formula & theory & remark & conduction band step from the first layer to the second layer [eV] \\
\hline
CdS1−xSex (x = 0.4375)/GaAs heterojunction, coherently strained to (001)-oriented InP & ML-HSE06 with spin–orbit coupling & this method failed a lab check & 0.2 \\
GaAs0.375P0.5Sb0.125/InxGa1−xP (x = 0.9375) heterojunction, coherently strained to (001)-oriented InP & ML-HSE06 with spin–orbit coupling & this method failed a lab check & -0.1 \\
InAs/In0.0625Al0.4375Ga0.5Sb heterojunction, coherently strained to (110)-oriented Al0.875Ga0.125Sb & ML-HSE06 with spin–orbit coupling & this method failed a lab check & 1.3 \\
AlP/In0.1875Ga0.8125As on InP(001) & ML-HSE06 with spin–orbit coupling & this method failed a lab check & -0.1 \\
Al0.5625Ga0.4375As0.875Sb0.125/GaAs on InP(001) & ML-HSE06 with spin–orbit coupling & this method failed a lab check & -0.5 \\
MgSe/Al0.5625Ga0.4375As0.0625Sb0.9375 heterojunction, coherently strained to (001)-oriented GaSb & ML-HSE06 with spin–orbit coupling & this method failed a lab check & 0.2 \\
GaAs1−xPx (x = 0.9375)/AlxGa1−xAs (x = 0.625) heterojunction, coherently strained to (110)-oriented GaAs & ML-HSE06 with spin–orbit coupling & this method failed a lab check & 0.2 \\
InxGa1−xAs (x = 0.125)/AlAs1−xSbx (x = 0.8125) heterojunction, coherently strained to (001)-oriented GaAs & ML-HSE06 with spin–orbit coupling & this method failed a lab check & 0.2 \\
AlAs/In0.125Al0.875As0.4375P0.5625 heterojunction, coherently strained to (001)-oriented GaAs & ML-HSE06 with spin–orbit coupling & this method failed a lab check & -0.1 \\
MgS1−xSex (x = 0.1875)/Si1−xSnx (x = 0.0625) heterojunction, coherently strained to (110)-oriented Ge & ML-HSE06 with spin–orbit coupling & this method failed a lab check & -0.6 \\
In0.25Ga0.75As0.25Sb0.75/In0.5625Al0.4375P on InP(001) & ML-HSE06 with spin–orbit coupling & this method failed a lab check & 0.2 \\
GaAs/AlAs0.75P0.1875Sb0.0625 heterojunction, coherently strained to (001)-oriented GaP & ML-HSE06 with spin–orbit coupling & this method failed a lab check & -0.5 \\
AlAs/ZnxMg1−xS (x = 0.1875) heterojunction, coherently strained to (001)-oriented GaAs & ML-HSE06 with spin–orbit coupling & this method failed a lab check & 0.1 \\
CdS0.5625Te0.4375/AlAs0.9375Sb0.0625 on AlAs0.1875Sb0.8125(001) & ML-HSE06 with spin–orbit coupling & this method failed a lab check & 0.5 \\
Al0.6875Ga0.3125As0.9375Sb0.0625/Cd0.125Mg0.875S0.9375Se0.0625 heterojunction, coherently strained to (001)-oriented GaAs & ML-HSE06 with spin–orbit coupling & this method failed a lab check & -0.1 \\
InxGa1−xP (x = 0.0625)/GaAs1−xPx (x = 0.9375) heterojunction, coherently strained to (001)-oriented GaAs & ML-HSE06 with spin–orbit coupling & this method failed a lab check & 0.0 \\
ZnxMg1−xS (x = 0.25)/Si0.09375Ge0.78125Sn0.125 heterojunction, coherently strained to (110)-oriented GaAs & ML-HSE06 with spin–orbit coupling & this method failed a lab check & -0.5 \\
Si1−xGex (x = 0.84375)/Si1−xGex (x = 0.875) heterojunction, coherently strained to (001)-oriented Si & ML-HSE06 with spin–orbit coupling & this method failed a lab check & 0.0 \\
In0.125Al0.875N/GaN on Al0.1875Ga0.8125N(0001) & ML-HSE06 with spin–orbit coupling & this method failed a lab check & -0.6 \\
GaAs1−xPx (x = 0.25)/Ge heterojunction, coherently strained to (001)-oriented GaP0.75Sb0.25 & ML-HSE06 with spin–orbit coupling & this method failed a lab check & -0.1 \\
AlP/Zn0.25Mg0.75Se0.75Te0.25 heterojunction, coherently strained to (110)-oriented AlP & ML-HSE06 with spin–orbit coupling & this method failed a lab check & 0.1 \\
ZnS1−xSex (x = 0.8125)/ZnTe heterojunction, coherently strained to (001)-oriented In0.1875Al0.8125Sb & ML-HSE06 with spin–orbit coupling & this method failed a lab check & 1.0 \\
In0.4375Ga0.5625As/Cd0.4375Mg0.5625Se on InP(001) & ML-HSE06 with spin–orbit coupling & this method failed a lab check & 0.5 \\
Si0.78125Ge0.21875/Si0.6875Ge0.1875Sn0.125 on Si(001) & ML-HSE06 with spin–orbit coupling & this method failed a lab check & 0.0 \\
AlAs0.5Sb0.5/In0.3125Al0.6875As0.875P0.125 on InP(001) & ML-HSE06 with spin–orbit coupling & this method failed a lab check & -0.1 \\
HgxCd1−xS (x = 0.4375)/CdS1−xTex (x = 0.3125) heterojunction, coherently strained to (001)-oriented InP & ML-HSE06 with spin–orbit coupling & this method failed a lab check & 0.6 \\
ZnS1−xSex (x = 0.75)/AlAs heterojunction, coherently strained to (110)-oriented Ge & ML-HSE06 with spin–orbit coupling & this method failed a lab check & 0.2 \\
Al0.1875Ga0.8125As0.0625Sb0.9375/In0.25Al0.5625Ga0.1875As0.25Sb0.75 on InP(001) & ML-HSE06 with spin–orbit coupling & this method failed a lab check & 0.0 \\
GaSb/InxAl1−xAs (x = 0.875) heterojunction, coherently strained to (110)-oriented ZnS0.25Te0.75 & ML-HSE06 with spin–orbit coupling & this method failed a lab check & -0.7 \\
MgS1−xSex (x = 0.6875)/ZnxMg1−xSe (x = 0.1875) heterojunction, coherently strained to (001)-oriented InP & ML-HSE06 with spin–orbit coupling & this method failed a lab check & -0.2 \\
InxGa1−xAs (x = 0.125)/AlxGa1−xAs (x = 0.125) heterojunction, coherently strained to (001)-oriented In0.375Ga0.625As & ML-HSE06 with spin–orbit coupling & this method failed a lab check & 0.2 \\
InxGa1−xAs (x = 0.75)/In0.5625Ga0.4375As0.0625P0.9375 heterojunction, coherently strained to (001)-oriented GaAs & ML-HSE06 with spin–orbit coupling & this method failed a lab check & 0.6 \\